Surrogate-model predictions

| Formula | Theory | Remark | Result |
|---|---|---|---|
| Fm-3m La(100) on Fm-3m Li3Sb(100) | estimated r²SCAN+rVV10 | this method failed a lab check: work of separation | work of interfacial separation 1.1 J m-2 |
| V₃Ge(100)/PtCoO₂(112̄0) | estimated r²SCAN+rVV10 | - | work of interfacial separation 4.5 J m-2 |
| Zr₃Ge(100)/ScNi₂(100) | estimated r²SCAN+rVV10 | - | work of interfacial separation 3.5 J m-2 |
| platinum manganese (101)/thorium monotelluride (111) | estimated r²SCAN+rVV10 | - | work of interfacial separation 2.7 J m-2 |
| titanium(0001)/tin(110) | estimated r²SCAN+rVV10 | - | work of interfacial separation 2.9 J m-2 |
| I-43d Bi4Si3O12(110) on I23 Bi12SiO20(110) | estimated r²SCAN+rVV10 | - | work of interfacial separation 1 J m-2 |
| Ni₂In₃(011̄1)/BaNbO₃(100) | estimated r²SCAN+rVV10 | - | work of interfacial separation 1.3 J m-2 |
| lanthanum monotelluride (100)/cadmium telluride (100) | estimated r²SCAN+rVV10 | this method failed a lab check: work of separation | work of interfacial separation 1 J m-2 |
| silver(111)/PaAs(100) | estimated r²SCAN+rVV10 | - | work of interfacial separation 1.7 J m-2 |
| dizirconium silicide (101)/Ta₃B₂(110) | estimated r²SCAN+rVV10 | - | work of interfacial separation 4.6 J m-2 |
| mercury polonide (100)/sodium lutetium sulfide (101̄4) | estimated r²SCAN+rVV10 | this method failed a lab check: work of separation | work of interfacial separation 0.5 J m-2 |
| cadmium(0001)/palladium monosilicide (111) | estimated r²SCAN+rVV10 | this method has passed no lab check, and failed one on pairs that react | work of separation (WoS) 1.6 J m-2 |